Estimated by a model fitted to DFT

* WSi$_2$(001) [I4/mmm]/Al(110) [Fm$\bar{3}$m] interface: estimated r2SCAN+rVV10 ideal work of separation 2.58 J/m2
* HfTe$_2$(0001) [P$\bar{3}$m1]/Gd$_3$GaO$_6$(110) [Cmc2$_1$] interface: estimated r2SCAN+rVV10 (remark: this method failed a lab check: work of separation) ideal work of separation 0.42 J/m2
* Pm-3m NdCd(100) on Pm-3m YbIn(111): estimated r2SCAN+rVV10 ideal work of separation 2.17 J/m2
* NdRhO$_3$(100) [Pnma]/SrTa$_2$O$_6$(100) [Pnma] interface: estimated r2SCAN+rVV10 ideal work of separation 2.65 J/m2